amorphous 75.8SiO₂–15.5B₂O₃–8.7P₂O₅ (mol%)
functional: ML-r²SCAN with HSE06's shift
remark: a learned potential made the glass; this method failed a lab check
estimated optical band gap (Tauc): 7.99 eV

amorphous 65.2ZnO–24.3ZrO₂–10.5Al₂O₃ (mol%)
functional: ML-r²SCAN with HSE06's shift
remark: a learned potential made the glass; this method failed a lab check
estimated optical band gap (Tauc): 3.82 eV

amorphous Al₇Te₆₇Se₂₆
functional: ML-r²SCAN with HSE06's shift
remark: a learned potential made the glass; this method failed a lab check
estimated optical band gap (Tauc): 0.62 eV

amorphous 48SrO–37.7SiO₂–14.3Al₂O₃ (mol%)
functional: ML-r²SCAN with HSE06's shift
remark: a learned potential made the glass; this method failed a lab check
estimated optical band gap (Tauc): 5.75 eV

amorphous 47.9HfO₂–17.8Sc₂O₃–29.4SiO₂–4.9Al₂O₃ (mol%)
functional: ML-r²SCAN with HSE06's shift
remark: a learned potential made the glass; this method failed a lab check
estimated optical band gap (Tauc): 5.75 eV

amorphous Y57Al21Zr12Hf10 oxide
functional: ML-r²SCAN with HSE06's shift
remark: a learned potential made the glass; this method failed a lab check
estimated optical band gap (Tauc): 5.47 eV

amorphous 66.3ZrO₂–28.4SiO₂–5.3B₂O₃ (mol%)
functional: ML-r²SCAN with HSE06's shift
remark: a learned potential made the glass; this method failed a lab check
estimated optical band gap (Tauc): 5.35 eV

amorphous Ta47Nb26La22Si5 oxide
functional: ML-r²SCAN with HSE06's shift
remark: a learned potential made the glass; this method failed a lab check
estimated optical band gap (Tauc): 4.55 eV

amorphous Pb44Nb29Hf19Bi8 oxide
functional: ML-r²SCAN with HSE06's shift
remark: a learned potential made the glass; this method failed a lab check
estimated optical band gap (Tauc): 3.54 eV

amorphous Sb₄₅Ga₉Si₁₀Ge₃₆
functional: ML-r²SCAN with HSE06's shift
remark: a learned potential made the glass; this method failed a lab check
estimated optical band gap (Tauc): 0.32 eV

amorphous Sb₂₃Te₄₀S₃₇
functional: ML-r²SCAN with HSE06's shift
remark: a learned potential made the glass; this method failed a lab check
estimated optical band gap (Tauc): 0.78 eV

amorphous Al₄₆Se₃₄Te₂₀
functional: ML-r²SCAN with HSE06's shift
remark: a learned potential made the glass; this method failed a lab check
estimated optical band gap (Tauc): 1.94 eV